# Estimates from a network trained on simulations for real and hypothetical materials

With ML-r2SCAN, we obtain for the vanadium ruthenium silicide VRu3Si2 (space group Pmc21, #26) an electronic DOS at the Fermi energy of 0.398 per eV per atom.

Calculations on Ta24In2Ga6IrRu2 (space group Pmmm, #47) with ML-r2SCAN yield an electronic DOS at the Fermi energy of 0.85 per eV per atom.

Calculations on Sr4CaNi5 (space group P4/mmm) with ML-r2SCAN yield an electronic DOS at the Fermi energy of 0.580 per eV per atom.

With ML-r2SCAN, we obtain for the sodium palladium silicide NaPd4Si2 (space group R-3m, #166) an electronic DOS at the Fermi energy of 0.354 per eV per atom.

Calculations on SmRu2As2 (space group I4/mmm) with ML-r2SCAN yield an electronic DOS at the Fermi energy of 0.422 per eV per atom.

With ML-r2SCAN, we obtain for Zr4O2N3 (space group I-43m, #217) an electronic DOS at the Fermi energy of 0.266 per eV per atom.

Calculations on Sc6Ga5Cu4Sn5 (space group P-4m2) with ML-r2SCAN yield an electronic DOS at the Fermi energy of 0.326 per eV per atom.

Calculations on the hafnium zirconium palladium germanide Hf2ZrPd4Ge4 (space group Pm, #6) with ML-r2SCAN yield an electronic DOS at the Fermi energy of 0.207 per eV per atom.

With ML-r2SCAN, we obtain for Ta2Ti5SiGeBi2 (space group Cmcm) an electronic DOS at the Fermi energy of 0.613 per eV per atom.

With ML-r2SCAN, we obtain for HfTaTiPdC4 (space group P2/m) an electronic DOS at the Fermi energy of 0.282 per eV per atom.

Calculations on Fe3Ge2Si (space group P1, #1) with ML-r2SCAN yield an electronic DOS at the Fermi energy of 0.291 per eV per atom.

Calculations on Zr2Au3Ir (space group P63/mmc) with ML-r2SCAN yield an electronic DOS at the Fermi energy of 0.653 per eV per atom.

Calculations on the Y-Mg-Ta-Nb compound YMg7Ta16Nb8 (space group P-6m2, #187) with ML-r2SCAN yield an electronic DOS at the Fermi energy of 0.97 per eV per atom.

With ML-r2SCAN, we obtain for the manganese aluminum cobalt boride Mn2Al8Co3B12 (space group Pbcm, #57) an electronic DOS at the Fermi energy of 0.169 per eV per atom.

Calculations on the Mn-Ti-Ag-Au compound MnTiAgAu (space group P4mm, #99) with ML-r2SCAN yield an electronic DOS at the Fermi energy of 0.588 per eV per atom.

With ML-r2SCAN+rVV10, we obtain for the La-Ca-Ni-Ga compound LaCaNiGa (space group R3m, #160) an electronic DOS at the Fermi energy of 0.87 per eV per atom.